Estimates for ideal, clean interfaces

YOF(0001) grown on NaBiO$_3$(0001) was studied in ML-r2SCAN+rVV10, where its work of separation equals 0.3 J/m².

ScAl$_3$(110) grown on Li$_2$CN$_2$(101) was studied in ML-r2SCAN+rVV10 (remark: this method failed a lab check: work of separation), where its work of separation equals 0.6 J/m².

Sr$_3$GaN$_3$(0001) grown on ZnO(11-20) was studied in ML-r2SCAN+rVV10, where its work of separation equals 1.8 J/m².

Cu$_3$Au(100) grown on trigonal Si$_3$N$_4$(10-10) was studied in ML-r2SCAN+rVV10 (remark: this method failed a lab check: work of separation), where its work of separation equals 2.1 J/m².

Within ML-r2SCAN+rVV10, CuAu$_3$(110) grown on In(001) is found to have a work of separation of 2.3 J/m².

P4/mmm K2PdCl4(201) on Pm-3m CsPbF3(100) was studied in ML-r2SCAN+rVV10, where its work of separation equals 0.3 J/m².

P4/mmm CoPt(100) on R-3m RbTbS2(10-14) was studied in ML-r2SCAN+rVV10 (remark: this method failed a lab check: work of separation), where its work of separation equals 1.7 J/m².

Within ML-r2SCAN+rVV10, the Sc(0001)/HfSiO$_4$(101) interface (remark: this method failed a lab check: a work of adhesion's change between two substrates) is found to have a work of separation of 2 J/m².

TiB(001) grown on In$_6$S$_7$(001) was studied in ML-r2SCAN+rVV10 (remark: this method failed a lab check: work of separation), where its work of separation equals 2.4 J/m².

Within ML-r2SCAN+rVV10, Ti$_2$O$_3$(0001) grown on TaB$_2$(10-11) is found to have a work of separation of 2.1 J/m².

Within ML-r2SCAN+rVV10, Ca(110) grown on Fe$_3$Al(100) is found to have a work of separation of 2.1 J/m².

GaAs(100) grown on Sr$_2$Si(001) was studied in ML-r2SCAN+rVV10, where its work of separation equals 1.5 J/m².

Within ML-r2SCAN+rVV10, PtTe$_2$(0001) grown on PbClF(001) (remark: this method failed a lab check: work of separation) is found to have a work of separation of 0.2 J/m².

TiAl$_3$(101) grown on Nb$_3$B$_4$(101) was studied in ML-r2SCAN+rVV10, where its work of separation equals 4.3 J/m².

Within ML-r2SCAN+rVV10, C2/c Ta2O5(100) on P63mc AlN(11-20) is found to have a work of separation of 2.8 J/m².

Within ML-r2SCAN+rVV10, P6/mmm HfB2(11-20) on Cmcm YGe(001) is found to have a work of separation of 2.7 J/m².

Within ML-r2SCAN+rVV10, Cr$_2$AlC(0001) grown on Dy(10-10) is found to have a work of separation of 3.4 J/m².

YGe(010) grown on SrHfO$_3$(010) was studied in ML-r2SCAN+rVV10 (remark: this method failed a lab check: work of separation), where its work of separation equals 2.4 J/m².

Within ML-r2SCAN+rVV10, tetragonal MoO$_2$(100) grown on Ru(0001) is found to have a work of separation of 2.4 J/m².

NaInS$_2$(10-14) grown on AlInP$_2$(100) [zincblende (110)] was studied in ML-r2SCAN+rVV10, where its work of separation equals 0.8 J/m².

the Ag(111)/YF$_3$(010) interface was studied in ML-r2SCAN+rVV10 (remark: this method failed a lab check: a work of adhesion's change between two substrates), where its work of separation equals 0.4 J/m².

Within ML-r2SCAN+rVV10, the CuPd(110)/MgB$_2$(10−11) interface (remark: this method has passed no lab check, and failed one on pairs that react) is found to have a work of separation of 3.3 J/m².

Within ML-r2SCAN+rVV10, YGa$_2$(10-11) grown on Ti(0001) is found to have a work of separation of 3.1 J/m².

Within ML-r2SCAN+rVV10, HoTl(111) grown on TaN(10-10) (P-62m) is found to have a work of separation of 3.5 J/m².